Crystal; Space group; Case; Theory; Remark; Result
MgHgO2; C2/c, no. 15; -; ML-DFT-HSE06; -; high-frequency dielectric constant ε∞ 4.43
Au2V3TeSe6; Pm, no. 6; interchange of one Au atom and one Te atom, charge: 0; ML-DFT-r2SCAN; -; swap energy ΔE_swap for two nearby atoms 1.05 eV
Na2CuBr4; P4/mmm, no. 123; -; ML-DFT-HSE06; -; estimated VBM–CBM gap 2.12 eV
melt-quenched amorphous HfO2-SiO2-Ta2O5-ZrO2 (32.3 mol% SiO2, 6.2 mol% ZrO2 and 4.2 mol% Ta2O5, balance HfO2); -; -; ML-r²SCAN+rVV10; a learned potential made the glass; modulus of elasticity 108 GPa